Q: What does ML-r²SCAN and r²SCAN+rVV10 give for CsIO$_6$P$_4$ (No. 191)?
A: The high-frequency dielectric constant ε$_∞$ is 3.43.